monoclinic Pt$_{6}$Pd$_{2}$IrAl$_{2}$Ta [No. 12] by ML-r²SCAN -> transverse acoustic velocity 2.34 km/s
CuZn3O3 [Pm] by ML-r²SCAN -> transverse acoustic velocity 2.45 km/s
tetragonal NiMnSrP$_{2}$ [No. 119] by ML-r²SCAN -> transverse acoustic velocity 2.81 km/s
monoclinic C$_{12}$H$_{8}$CoSe$_{4}$O$_{2}$ [No. 14] by ML-r²SCAN+rVV10 -> transverse acoustic velocity 1.73 km/s